GaP/Ga0.6875Al0.3125P, coherently strained to (110)-oriented AlAs by ML-HSE06 + spin-orbit coupling (remark: this method failed a lab check) => conduction band discontinuity ΔE_c (positive if higher in the second layer) 0.00 eV
Ni3Ge/β-Ga2O3(-201) stack by ML-r2SCAN => interfacial energy 1.71 J m-2
bilayer ZrI by ML-r2SCAN+rVV10 (remark: this method failed a lab check) => work of adhesion 0.292 J m-2
Sn5SeTe4 (I4mm) by ML-r2SCAN+rVV10 => bulk modulus 42.5 GPa
lead(II) arsenite (PbAs2O4) (No. 14) by ML-r2SCAN+rVV10 => hole mass 2.20 m0
amorphous (SiO2)0.823(Al2O3)0.143(MgO)0.034 by ML-r2SCAN+rVV10 (remark: a learned potential made the glass) => gravimetric density 2.36 g/cm3
ZrB2/6H-SiC(0001) stack by ML-r2SCAN with HSE06 band edges (remark: this method failed a lab check) => Schottky barrier Φ_n 0.86 eV
Cu2ScAlO4 (No. 164), v_Al, in the growth that favours it most by ML-r2SCAN with HSE06 band edges (remark: further charges may be stable) => defect formation energy with E_F halfway between the VBM and CBM 1.64 eV
CaCl2(010) (Pnnm)/CuI(110) (F-43m) junction by ML-r2SCAN+rVV10 (remark: this method failed a lab check) => interfacial work of separation 0.28 J m-2
Na6Li2MnMo6O24·12H2O (No. 166) by ML-r2SCAN+U+rVV10 => predicted bandgap energy 3.01 eV
amorphous C49H40Si11 at 1.831 g/cm³ by ML-r2SCAN+rVV10 (remark: a learned potential made the glass) => E-modulus 89 GPa
Ir/β-Ga2O3(001) stack by ML-r2SCAN with HSE06 band edges (remark: this method failed a lab check) => Schottky barrier Φ_n 1.27 eV
AlSb0.125As0.875/GaP0.125As0.875, coherently strained to (001)-oriented Ge by ML-HSE06 + spin-orbit coupling (remark: this method failed a lab check) => conduction band discontinuity ΔE_c (positive if higher in the second layer) -0.01 eV
Lu2Y2C3 (No. 199), (111)-oriented surface by ML-r2SCAN+rVV10 => E_surf 1.73 J m-2
AgPS (Pnma), interstitial C by an ML model of the study of a defect (r2SCAN, against HSE06's band edges) (remark: further charges may be stable) => E_form (mid-gap Fermi level, growth conditions favoring the defect) 3.26 eV
Pt6GeO8 (F-43m), (110) surface by an ML model of the study of adsorption in HSE06 (starting from r2SCAN's structures) => HSE06 adsorption energy of OH 0.29 eV
Sn3SbP2 (No. 139), (112)-oriented surface by ML-r2SCAN+rVV10 => work function φ 4.43 eV
CsK2Zn3Bi2 (No. 166) by ML-r2SCAN+rVV10 => ΔH_f -0.30 eV atom⁻¹
tin(IV) pyrophosphate (SnP2O7) (No. 2), (12-2)-oriented surface by ML-r2SCAN => ionization potential (IP) 8.17 eV
yttrium carbodiimide (Y2(CN2)3) (No. 12), Mg_Y by ML-HSE06 (remark: further charges may be stable) => E(0/−1) - E_VBM 0.68 eV
Ca2CuZn2P3 (No. 194), O_P by ML-r2SCAN with HSE06 band edges (remark: further charges may be stable) => E(0/−1) - E_VBM 0.30 eV
SrSb2F8 (No. 12) by ML-HSE06 => predicted bandgap energy 5.72 eV
PbV4Se8 (R3m) by ML-HSE06 => predicted bandgap energy 0.42 eV
a-SiO2/a-HfO2 interface with Al–Yb oxide interlayer (cation ratio 50:50) by ML-r2SCAN (remark: a learned potential made the glass; this method failed a lab check; the HfO2 is largely crystalline) => ΔV_th -0.084 V